Surrogate-model predictions

We ran ML-estimated HSE06 on Li on Ga's site next to Sr on Ga's site in beta-Ga2O3 and found that its stabilization energy of the pair in Li_Ga(-1) + Sr_Ga(-1) → Li_Ga–Sr_Ga(-2) is 0.27 eV.
When Hf on Si's site next to Sr on Si's site in α-quartz SiO2 is calculated with estimated HSE06 (remark: shallow levels aren't counted), the -1/-2 level, VBM-referenced is 3.61 eV.
When P_O + V_O complex, q = +1 in HfSiO4 (zircon-type) is calculated with surrogate r2SCAN, the migration barrier is 2.53 eV.
When the O_i defect immediately neighbouring the Sn-on-Ge substitution in zinc-blende SiGe in F-43m (an ordered alloy) is calculated with ML-HSE06, the equilibrium binding energy at the valence band's top is 0.02 eV.